orthorhombic K4CoSnO8 in #65 by ML-r2SCAN+U => hole mass 6.3 m_e
a-SiO2/a-HfO2 (oxide layer: 75% Te + 25% Rb) by ML-DFT (r2SCAN) (remark: a learned potential made the glass; this method failed a lab check; the HfO2 is largely crystalline) => ΔVt -1.238 V
monoclinic Cu2Mg3GeO6 in #12 by ML-DFT (r2SCAN) (remark: without LO-TO splitting) => top zone-centre optical mode 726 cm-1
monolayer GeS on NiSi2(111) by ML-r2SCAN+rVV10 with HSE06 band edges (remark: this method failed a lab check) => electron barrier height 1.12 eV
amorphous Mg41In35Sn24 oxide by ML-r2SCAN+rVV10 (remark: a learned potential made the glass) => energy of formation -2.15 eV/atom
(0001)-oriented rhombohedral Ni3Sn2S2 surface in #166 by ML-DFT (r2SCAN) => r2SCAN E_ad(CH3) 0.75 eV
monoclinic HfWO5 in #6 by ML-hybrid DFT (HSE06) => ion-clamped dielectric constant 3.89
amorphous B2O3-Al2O3-SiO2 (molar ratio 40.7:22:37.4) by ML-DFT (r2SCAN) (remark: a learned potential made the glass) => zero-frequency dielectric constant 4.36